- NaTa3O8(100) slab (space group Cmcm, no. 63): ML-r2SCAN ionization potential 7.0 eV
- Mg3UAs4Se12 (space group P-4, no. 81): ML-r2SCAN+rVV10 effective hole mass 4 m0
- PtCo8 (space group P3m1, no. 156): ML-r2SCAN shear modulus of elasticity 97 GPa
- Si0.03125Ge0.96875/Si0.15625Ge0.84375 on Si0.5Ge0.5(001): ML-HSE06 + SOC (remark: this method failed a lab check) E_v(first layer) - E_v(second layer) 0.1 eV
- Ir3PtGe4(20-1) slab (space group Pm, no. 6): ML-r2SCAN electron work function 4.8 eV
- Be2Cr6B4O17 (space group P-42_1c, no. 114): ML-r2SCAN electron effective mass 6 m0
- glassy W0.87Sn0.13O2.87: ML-r2SCAN+rVV10 (remark: a learned potential made the glass) mass density ρ_m 5.5 g/cc
- Fddd TiGe2(010) on F-43m ZnSe(110): ML-r2SCAN+rVV10 with HSE06 band edges (remark: this method failed a lab check) E_c − E_F at the interface 0.8 eV
- Al0.0625Ga0.9375As0.5P0.0625Sb0.4375/Zn0.375Cd0.625Se0.9375Te0.0625 on GaAs(001): ML-HSE06 + SOC (remark: this method failed a lab check) E_v(first layer) - E_v(second layer) 1.1 eV
- TbRu2As2 (space group I4/mmm): ML-r2SCAN plasma frequency ω_p 4.2 eV
- Ni3Co deposited on amorphous HfSiO4, interfacial oxygen 4.5 nm⁻²: ML-r2SCAN (remark: a learned potential made the glass; this method failed a lab check) effective metal work function 5.4 eV
- W3Te2Se4 (space group P-6m2), F on Te's site: ML-HSE06 (remark: further charges may be stable) ε(1+/0) − E_v 1.0 eV
- film of Mg2GeO4(111) on Ta3N5(001): ML-r2SCAN+rVV10 with HSE06 band edges E_v(film) - E_v(substrate) -2.3 eV
- DyPS4 (space group I4_1/acd, no. 142), Mg substituting for Dy (MgDy), in the growth that favours it most: ML-r2SCAN with HSE06 band edges (remark: further charges may be stable) formation energy (E_F = E_g/2) 0.5 eV
- Ca2MgGe3Al4 (space group P-4m2, no. 115): ML-r2SCAN plasma frequency ω_p 5.0 eV
- amorphous Si40La41Al19 oxynitride with 5% N: ML-HSE06 (remark: a learned potential made the glass) estimated gap with tail states 5.1 eV